# ML estimates for known or invented materials (not first-principles results)

## orthorhombic LaZrSe3 (Cmcm)
ML-r2SCAN+rVV10 results
maximum plasma frequency: 3.59 eV